# Values estimated by a neural network for real and hypothetical materials

1. GaP(110)–TaSi₂ interface: ML-r2SCAN with HSE06 band edges (remark: this method failed a lab check) n-SBH 1.2 eV
2. melt-quenched amorphous 44.9In₂O₃·31.9SiO₂·23.2ZrO₂: ML-r2SCAN with HSE06's shift (remark: a learned potential made the glass; this method failed a lab check) estimated Tauc gap 3.3 eV
3. Ni₃Bi electrode on amorphous HfO₂, interfacial oxygen 4.5 nm⁻²: ML-r2SCAN (remark: a learned potential made the glass) unrelaxed work of adhesion 1.8 J/m^2
4. monoclinic TaPaBr₆ in #12: ML-r2SCAN+rVV10 hole effective mass mh* 5 mₑ